# Output of a DFT surrogate for possibly hypothetical materials

Q: What does ML-r2SCAN give for the (11-20) face of Ag2FeAlO4 [P-3m1]?
A: The predicted surface band gap is 1.4 eV.